Predictions of a model fitted to DFT for known or invented materials (not simulated directly)

Within ML-r2SCAN+rVV10, amorphous germanium-arsenic-antimony-selenium (7 at.% Ge, 24 at.% As, 14 at.% Sb and 55 at.% Se) (remark: a learned potential made the glass) is found to have a density of 4.66 g/cm³.
Within ML-r2SCAN+rVV10, a-Ti-Zr-Ta-O (cation ratio Ti:Zr:Ta = 74:22:4) (remark: a learned potential made the glass) is found to have a density of 4.53 g/cm³.
amorphous Ge75Sr14Fe11 oxynitride with 41% N was studied in ML-r2SCAN+rVV10 (remark: a learned potential made the glass), where its density equals 4.66 g/cm³.
Within ML-r2SCAN+rVV10, a-Zr-Sr-Bi-O (cation ratio Zr:Sr:Bi = 66:23:11) (remark: a learned potential made the glass) is found to have a density of 5.58 g/cm³.
a-Nb-Ta-Ti-O (cation ratio Nb:Ta:Ti = 68:17:15) was studied in ML-r2SCAN+rVV10 (remark: a learned potential made the glass), where its density equals 4.73 g/cm³.
amorphous La67Ca33 oxide was studied in ML-r2SCAN+rVV10 (remark: a learned potential made the glass), where its density equals 5.28 g/cm³.
amorphous gallium-germanium-antimony-tellurium (8 at.% Ga, 17 at.% Ge, 14 at.% Sb and 61 at.% Te) was studied in ML-r2SCAN+rVV10 (remark: a learned potential made the glass), where its density equals 5.58 g/cm³.
amorphous Si90In6Fe4 oxynitride with 19% N was studied in ML-r2SCAN+rVV10 (remark: a learned potential made the glass), where its density equals 2.72 g/cm³.
amorphous Si72Al15Zn11La2 oxide was studied in ML-r2SCAN+rVV10 (remark: a learned potential made the glass), where its density equals 2.61 g/cm³.
Within ML-r2SCAN+rVV10, amorphous zirconium-arsenic-tellurium-sulfur (9 at.% Zr, 5 at.% As, 39 at.% Te and 47 at.% S) (remark: a learned potential made the glass) is found to have a density of 4.25 g/cm³.
Within ML-r2SCAN+rVV10, amorphous Zn53Si22In19Al6 oxide (remark: a learned potential made the glass) is found to have a density of 4.90 g/cm³.
amorphous As26Ge27Se47 was studied in ML-r2SCAN+rVV10 (remark: a learned potential made the glass), where its density equals 4.50 g/cm³.
Within ML-r2SCAN, cobalt-zirconium-silicon-phosphorus metallic glass (62 at.% Co, 11 at.% Zr, 16 at.% Si and 11 at.% P) (remark: a learned potential made the glass) is found to have a density of 7.47 g/cm³.
Within ML-r2SCAN+rVV10, amorphous Ge20Se67Te13 (remark: a learned potential made the glass) is found to have a density of 4.40 g/cm³.
a-Zr-Na-Bi-O (cation ratio Zr:Na:Bi = 64:28:8) was studied in ML-r2SCAN+rVV10 (remark: a learned potential made the glass), where its density equals 5.21 g/cm³.
a-Te-Nb-Zr-O (cation ratio Te:Nb:Zr = 71:15:14) was studied in ML-r2SCAN+rVV10 (remark: a learned potential made the glass), where its density equals 5.31 g/cm³.